{"formula": "film of AuIn₂ on Cd₂SeTe(110)", "xc": "ML-r²SCAN with HSE06 band edges", "remark": "this method failed a lab check", "n-type Schottky barrier [eV]": 0.00}
{"formula": "film of Au₃In on AlGaN₂(0001)", "xc": "ML-r²SCAN with HSE06 band edges", "remark": "this method failed a lab check", "n-type Schottky barrier [eV]": 1.66}
{"formula": "film of YCo₂ on AlGaN₂(0001)", "xc": "ML-r²SCAN with HSE06 band edges", "remark": "this method failed a lab check", "n-type Schottky barrier [eV]": 0.97}
{"formula": "film of LaC₂ on BAs(001)", "xc": "ML-r²SCAN with HSE06 band edges", "remark": "this method failed a lab check", "n-type Schottky barrier [eV]": 1.16}
{"formula": "film of MgAg on InAs(110)", "xc": "ML-r²SCAN with HSE06 band edges", "remark": "this method failed a lab check", "n-type Schottky barrier [eV]": -0.48}
{"formula": "film of IrSn on Si(111), with interfacial Pt", "xc": "ML-r²SCAN with HSE06 band edges", "remark": "this method failed a lab check", "n-type Schottky barrier [eV]": 0.69}
{"formula": "film of NbRh on AlSb(001)", "xc": "ML-r²SCAN with HSE06 band edges", "remark": "this method failed a lab check", "n-type Schottky barrier [eV]": 1.00}
{"formula": "film of La₃S₄ on diamond(111)", "xc": "ML-r²SCAN with HSE06 band edges", "remark": "this method failed a lab check", "n-type Schottky barrier [eV]": 3.83}
{"formula": "film of YSn₃ on α-Ga₂O₃(0001)", "xc": "ML-r²SCAN with HSE06 band edges", "remark": "this method failed a lab check", "n-type Schottky barrier [eV]": 0.56}
{"formula": "CuSe2 on InAs(001)", "xc": "ML-r²SCAN with HSE06 band edges", "remark": "this method failed a lab check", "n-type Schottky barrier [eV]": -0.37}
{"formula": "film of TiNi₂Ga on GaN(0001̄)", "xc": "ML-r²SCAN with HSE06 band edges", "remark": "this method failed a lab check", "n-type Schottky barrier [eV]": 0.85}
{"formula": "film of Pt₃Sn on SiGe(110)", "xc": "ML-r²SCAN with HSE06 band edges", "remark": "this method failed a lab check", "n-type Schottky barrier [eV]": 0.80}
{"formula": "film of V₃Pd on Si(111), with interfacial Zn", "xc": "ML-r²SCAN with HSE06 band edges", "remark": "this method failed a lab check", "n-type Schottky barrier [eV]": 0.49}
{"formula": "film of Pt₃Si on AlN(0001)", "xc": "ML-r²SCAN with HSE06 band edges", "remark": "this method failed a lab check", "n-type Schottky barrier [eV]": 3.20}
{"formula": "TiRe on ZnS(001)", "xc": "ML-r²SCAN with HSE06 band edges", "remark": "this method failed a lab check", "n-type Schottky barrier [eV]": 1.02}
{"formula": "film of NbB₂ on GaAs(100)", "xc": "ML-r²SCAN with HSE06 band edges", "remark": "this method failed a lab check", "n-type Schottky barrier [eV]": 0.56}
{"formula": "film of ZrZn on diamond(100)", "xc": "ML-r²SCAN with HSE06 band edges", "remark": "this method failed a lab check", "n-type Schottky barrier [eV]": 4.10}
{"formula": "film of CaAu₅ on InAlP₂(110)", "xc": "ML-r²SCAN with HSE06 band edges", "remark": "this method failed a lab check", "n-type Schottky barrier [eV]": 1.18}
{"formula": "film of Sc₅Si₃ on α-Ga₂O₃(112̄0)", "xc": "ML-r²SCAN with HSE06 band edges", "remark": "this method failed a lab check", "n-type Schottky barrier [eV]": 0.27}
{"formula": "film of Sc₃FeC₄ on Si(100), with interfacial Ti", "xc": "ML-r²SCAN with HSE06 band edges", "remark": "this method failed a lab check", "n-type Schottky barrier [eV]": 0.24}
{"formula": "film of CuS on 6H-SiC(0001̄)", "xc": "ML-r²SCAN with HSE06 band edges", "remark": "this method failed a lab check", "n-type Schottky barrier [eV]": 0.96}
{"formula": "WIr on Si(001), with segregated As", "xc": "ML-r²SCAN with HSE06 band edges", "remark": "this method failed a lab check", "n-type Schottky barrier [eV]": 0.51}
{"formula": "TaRh3 on Si(111), with segregated Te", "xc": "ML-r²SCAN with HSE06 band edges", "remark": "this method failed a lab check", "n-type Schottky barrier [eV]": 0.48}
{"formula": "AuGa2 on diamond(111)", "xc": "ML-r²SCAN with HSE06 band edges", "remark": "this method failed a lab check", "n-type Schottky barrier [eV]": 4.26}
{"formula": "YGa2 on CdTe(001)", "xc": "ML-r²SCAN with HSE06 band edges", "remark": "this method failed a lab check", "n-type Schottky barrier [eV]": 0.25}
{"formula": "La3In on ZnO(0001)", "xc": "ML-r²SCAN with HSE06 band edges", "remark": "this method failed a lab check", "n-type Schottky barrier [eV]": -0.26}
{"formula": "film of Ni₃Ge on β-Ga₂O₃(100)", "xc": "ML-r²SCAN with HSE06 band edges", "remark": "this method failed a lab check", "n-type Schottky barrier [eV]": 0.45}
{"formula": "film of ZrB₁₂ on InGaP₂(001)", "xc": "ML-r²SCAN with HSE06 band edges", "remark": "this method failed a lab check", "n-type Schottky barrier [eV]": 0.59}
{"formula": "Rh2Si on AlGaN2(000-1)", "xc": "ML-r²SCAN with HSE06 band edges", "remark": "this method failed a lab check", "n-type Schottky barrier [eV]": 2.04}
{"formula": "film of WNi₄ on GaN(101̄0)", "xc": "ML-r²SCAN with HSE06 band edges", "remark": "this method failed a lab check", "n-type Schottky barrier [eV]": 1.13}
{"formula": "LaPb3 on AlGaN2(0001)", "xc": "ML-r²SCAN with HSE06 band edges", "remark": "this method failed a lab check", "n-type Schottky barrier [eV]": 1.64}
{"formula": "film of YNi₃ on AlGaN₂(0001)", "xc": "ML-r²SCAN with HSE06 band edges", "remark": "this method failed a lab check", "n-type Schottky barrier [eV]": 1.61}